# Surrogate-model predictions (not first-principles results)

We ran ML-DFT (r2SCAN) on Ga4 Pr9 in I4/m and found that its plasma frequency is 1.82 eV. We ran ML-DFT (r2SCAN) on Cu1 Rh6 Sr2 Y5 in P21/c and found that its plasma frequency is 2.65 eV. We ran ML-DFT (r2SCAN) on Al2 Ga1 Nb3 Ni3 V1 in Cmce and found that its plasma frequency is 2.22 eV. We ran ML-DFT (r2SCAN) on B4 Y2 Zr5 in C2/m and found that its plasma frequency is 2.63 eV. When Ca1 Co1 Si3 in I4mm is calculated with ML-DFT (r2SCAN), the plasma frequency is 4.26 eV. We ran ML-DFT (r2SCAN) on Co3 Ir1 Ta1 in Cmcm and found that its plasma frequency is 2.95 eV. We ran ML-DFT (r2SCAN) on TaPdGaAl in F-43m and found that its plasma frequency is 4.89 eV. When F1 Hf1 Ti1 in Imma is calculated with ML-r2SCAN, from the Fermi surface, the mean plasma frequency is 2.74 eV. When Au9 Co1 V2 Y1 in Pmm2 is calculated with ML-DFT (r2SCAN), the plasma frequency is 2.66 eV. We ran ML-DFT (r2SCAN) on Ca2 Ga1 Ni2 in Cmmm and found that its plasma frequency is 4.48 eV. We ran ML-DFT (r2SCAN) on Al3 Ge3 Hf2 in P-4m2 and found that its plasma frequency is 4.67 eV. When Ga1 Mg1 Ni1 Pt7 Zn12 in P-62m is calculated with ML-DFT (r2SCAN), the plasma frequency is 5.35 eV. We ran ML-DFT (r2SCAN) on Mo4ZnSC2 in P-6m2 and found that its plasma frequency is 4.52 eV. We ran ML-DFT (r2SCAN) on Zr2Al5Fe4Ni3Pd in Pmn21 and found that its plasma frequency is 2.22 eV. We ran ML-DFT (r2SCAN) on YCu2Al5 in Immm and found that its plasma frequency is 4.81 eV. We ran ML-DFT (r2SCAN) on Hf6FeCo in Amm2 and found that its plasma frequency is 2.26 eV. When Sc6C3IF2 in P-4 is calculated with ML-DFT (r2SCAN), the plasma frequency is 2.32 eV. When BaYCuSi in R3m is calculated with ML-DFT (r2SCAN), the plasma energy in r2SCAN is 1.85 eV. When Os3V2PdO6 in C2/m is calculated with ML-DFT (r2SCAN), the plasma frequency is 3.45 eV. We ran ML-DFT (r2SCAN) on CaPdNi in Pnma and found that its plasma frequency is 2.87 eV. When B3 Sn3 Zn1 in R-3 is calculated with ML-DFT (r2SCAN), the plasma frequency is 4.50 eV. We ran ML-DFT (r2SCAN) on In1 Ir2 Sr8 in C2/m and found that its plasma frequency is 1.92 eV. When Hf1 Si2 Tc2 in Cm is calculated with ML-DFT (r2SCAN), the plasma frequency is 2.22 eV. When As2 Sb2 Y5 in Cmce is calculated with ML-DFT (r2SCAN), the plasma frequency is 1.82 eV.